Rough figures, taken from calculations and perturbed at random

Formula  Space group  System  Theory  Remark  Result
zinc-blende GaAs  F-43m  complex of Ga substituting for As and Sn in place of one Ga atom  approximate HSE06  Ga_As–Sn_Ga(+1) can rearrange into a lower defect  binding energy at E_F = the valence band's top 0.3 eV
hexagonal La2O3  -  nitrogen at an oxygen site paired with yttrium in place of one lanthanum atom  approximate HSE06  the host may rearrange around N_O–Y_La(+2)  transition level above valence band (+2/0) 2.12 eV
SiGe, ordered as zinc blende (the real alloy is random)  -  nearest-neighbour pair of B at a site normally held by Si and the B_Si substitutional defect  approximate HSE06  B_Si–B_Si(-2) can rearrange into a lower defect; B_Si(-1) can rearrange into a lower defect  binding energy for all-neutral constituents -0.96 eV
polar orthorhombic HfO2  -  Si on Hf's site next to a vacancy of O  approximate HSE06  -  neutral-state association energy 0.62 eV
wurtzite AlN  -  B_Al-Si_Al complex  approximate HSE06  -  binding energy associated with B_Al(0) + Si_Al(-1) → B_Al–Si_Al(-1) 1.25 eV
β-Si3N4  -  Si in place of one N atom  approximate HSE06  -  transition level above valence band (+2/+1) 0.07 eV
bulk 2H-MoS2  -  F at a S site paired with interstitial H  approximate HSE06  -  equilibrium binding energy at the conduction band's bottom 1.5 eV
wurtzite GaN  -  Be_Ga-Zn_Ga complex  approximate HSE06  -  pair binding energy (Be_Ga(-1) + Zn_Ga(-1) → Be_Ga–Zn_Ga(-2)) -0.41 eV
alpha-quartz SiO2  -  C_Si-V_Si pair  approximate HSE06  C_Si–v_Si(0) may not be converged; C_Si–v_Si can rearrange into a lower defect  binding energy for C_Si(0) + v_Si(0) → C_Si–v_Si(0) 0.85 eV
hafnon, HfSiO4  -  Ti replacing a Hf atom paired with the O vacancy  approximate HSE06  -  binding energy, neutral complex from neutral partners -0.02 eV
silicon  -  one B atom in place of a host Si atom and the Co interstitial side by side  approximate HSE06  -  charge-neutral pair binding energy 1.82 eV
4H-SiC  -  first-neighbour pair formed by O occupying one C site and Mg at a site normally held by Si  approximate HSE06  -  binding energy associated with Mg_Si(-2) + O_C(+2) → Mg_Si–O_C(0) 3.1 eV